Approximate values: calculated results with some random noise added.

According to approximate r2SCAN, the change in the band offsets of In0.5Al0.5As relative to InP for B in place of Al or In at the interface of In0.5Al0.5As on InP(001) (0.72×10¹⁴ per cm²) equals about 0.00 eV.
Within the approximate HSE06 approximation, the band offset shift (Si0.5Ge0.5 − Ge) for Pb in place of Ge or Si at the interface of Si0.5Ge0.5 on Ge(001) (1.55×10¹⁴ per cm²) (remark: the alloy is an ordered stand-in) takes the value 0.0 eV.
If you need the change in the band offsets of In0.5Al0.5As relative to In0.5Ga0.5As for B substituting for Al, Ga or In at the In0.5Al0.5As/In0.5Ga0.5As(001) interface (1.44×10¹⁴ atoms/cm²), approximate HSE06 gives 0.0 eV.
In approximate r2SCAN, the change in the band offsets of Al0.25Ga0.75N relative to GaN associated with indium sitting on aluminum or gallium sites where the Al0.25Ga0.75N layer meets the underlying GaN(0001) (0.71×10¹⁴ atoms/cm²) is about 0.0 eV.
The change in the band offsets of Al0.25Ga0.75N relative to GaN for Cl_i at the Al0.25Ga0.75N/GaN(0001) heterointerface (2.85×10¹⁴ atoms/cm²) (remark: a nearly equal site gives another shift), according to approximate r2SCAN, is 1.12 eV.
If approximate r2SCAN is used for substitutional Pb on Ge or Si sites at the Si0.5Ge0.5/Si(111) interface (1.95×10¹⁴ atoms/cm²) (remark: the alloy is an ordered stand-in), the resulting band offset shift (Si0.5Ge0.5 − Si) is about -0.04 eV.
We report the approximate r2SCAN change in the band offsets of Al0.25Ga0.75As relative to GaAs for indium sitting on aluminum or gallium sites where the Al0.25Ga0.75As layer meets the underlying GaAs(001) (1.56×10¹⁴ atoms/cm²) as about -0.01 eV.
Using approximate HSE06, we find that the band alignment shift δ(E_Ge − E_Si) for Ge on (001) Si with Pb substitution for either Ge or Si at the interface (1.69×10¹⁴ atoms/cm²) is about 0.00 eV.
For substitutional Sn on Ge or Si sites at the Si0.5Ge0.5/Si(111) interface (1.95×10¹⁴ atoms/cm²) (remark: the alloy is an ordered stand-in), the approximate HSE06 band offset shift (Si0.5Ge0.5 − Si) is 0.00 eV.
Based on approximate HSE06, the change in the band offsets of In0.5Ga0.5P relative to GaAs for bismuth sitting on arsenic or phosphorus sites where the In0.5Ga0.5P layer meets the underlying GaAs(001) (1.56×10¹⁴ atoms/cm²) is estimated at about 0.00 eV.
